Crystal  Theory  Result
defect chalcopyrite ZnAl2Te4(100) covered by tetragonal NbP(001)  ML-r²SCAN+rVV10  interface dipole potential -1.27 eV
R-3m Ti5Al2C3(0001) on Fm-3m Rh(100)  ML-r²SCAN+rVV10  contact potential difference -0.38 eV